Estimates for ideal, clean interfaces

crystal, functional, remark, interfacial work of separation [J/m2]
monoclinic SrNb2O6 (011) with an AlB2-type ThNi2 (10-10) overlayer, surrogate r2SCAN+rVV10, this method failed a lab check: work of separation, 1.55
Fm-3m Ag(110) on C2/m NbAs2(20-1), surrogate r2SCAN+rVV10, -, 1.82
P42/n Nb3Si(100) on Fm-3m ZrB12(100), surrogate r2SCAN+rVV10, -, 4.35
β-Mn-type Mo3Al2C (110) with an antifluorite Ir2P (110) overlayer, surrogate r2SCAN+rVV10, -, 4.26
orthorhombic BaPbO3 (121) with a cubic BAs (110) overlayer, surrogate r2SCAN+rVV10, -, 2.95
F-43m InP(110) on I-42d AgAlSe2(101), surrogate r2SCAN+rVV10, -, 0.54
cubic PbSe (100) with an orthorhombic TiGe2 (001) overlayer, surrogate r2SCAN+rVV10, this method failed a lab check: work of separation, 0.95
P-3m1 SrMg2Sb2(0001) on Fm-3m LuN(100), surrogate r2SCAN+rVV10, -, 0.87
orthorhombic Li2PdO2 (011) with an orthorhombic CrB (021) overlayer, surrogate r2SCAN+rVV10, this method failed a lab check: work of separation, 2.71
orthorhombic CaTi2O4 (010) with a CaCu5-type ThIr5 (11-21) overlayer, surrogate r2SCAN+rVV10, -, 2.94
hexagonal La (0001) with a bcc Nb (110) overlayer, surrogate r2SCAN+rVV10, -, 2.71
cubic Ar (100) with a cubic LaRu2 (100) overlayer, surrogate r2SCAN+rVV10, this method failed a lab check: work of separation, 0.21
Cmcm CaTi2O4(010) on Im-3m Nb(110), surrogate r2SCAN+rVV10, -, 2.75
tetragonal GeO2 (101) with a tetragonal ZnCN2 (100) overlayer, surrogate r2SCAN+rVV10, -, 0.91
Pnma Ir2Si(001) on P63/mmc La(0001), surrogate r2SCAN+rVV10, -, 3.89
tetragonal Ti4O5 (001) with a fcc Au (100) overlayer, surrogate r2SCAN+rVV10, -, 2.09